Wherever a method is named below, the value is a machine-learned estimate of what it would give, not a calculation or measurement. Some random noise has been added.

If you need the binding energy for the first-neighbour pair formed by Se on the Si sublattice and the Cu interstitial in SiGe, ordered as zinc blende (the real alloy is random) (remark: all defects neutral), ML-estimated HSE06 gives about 0.3 eV.
Modelling an extra Cr atom between lattice sites added to a monovacancy with four Be substituted in its first shell in Si (remark: all defects neutral) with ML-estimated HSE06, one finds that the stepwise interstitial binding energy is 2.19 eV.
Property: association energy (energy released on pairing, with all species neutral); system: Ge (Fd-3m) containing the Hf_i defect and Pd on the Ge sublattice as nearest neighbours; ML-estimated HSE06 value: about 2.03 eV.
What does ML-estimated HSE06 give for the pair binding energy (neutral charge states, negative if unbound) of the first-neighbour pair formed by interstitial Pd and the Zr_i defect in Si (Fd-3m)? 1.29 eV.
Note on the nearest-neighbour pair of the N-on-Ge substitution and interstitial Nb in SiGe (F-43m) (remark: all defects neutral): pair binding energy with ML-estimated HSE06 is 2.32 eV.
What does ML-estimated HSE06 give for the pair binding energy (neutral charge states, negative if unbound) of the first-neighbour pair formed by a single Fe atom replacing Si and P occupying one Si site in SiGe, ordered as zinc blende (the real alloy is random)? about 1.54 eV.
[ML-estimated HSE06] The binding energy (separated minus paired, all defects neutral) for the first-neighbour pair formed by an extra Pd atom between lattice sites and O on a host lattice site in silicon is 2.29 eV.
The table lists the ML-estimated HSE06 stepwise interstitial binding energy for interstitial Al held at a complex of one vacancy and four Ga on adjoining lattice sites in germanium (remark: all defects neutral) as about 3.79 eV.
The short answer is that the ML-estimated HSE06 pair dissociation energy (energy needed to split the neutral pair into isolated neutral defects) for the 1NN complex of an interstitial Hf atom with one Br atom in place of a host Si atom in Si is 2.2 eV.
If you need the neutral-pair binding energy (positive when the pair is more stable than its separate neutral parts) for the nearest-neighbour pair of interstitial Cr and Cu substituting for Ge in SiGe, ordered as zinc blende (the real alloy is random), ML-estimated HSE06 gives about 1.7 eV.
The ML-estimated HSE06 result for the neutral-pair binding energy of Mn occupying one Ge site directly beside substitutional Ca on the Ge site in germanium is 1.8 eV.
